Estimated by a model fitted to DFT

| Compound | Case | Method | Remark | Transition level above valence band (0/-1) [eV] |
|---|---|---|---|---|
| zircon-type HfSiO₄ | Ti–Mn complex (TiHf–MnHf) | surrogate hybrid DFT (HSE06) | shallow levels aren't counted | 2.47 |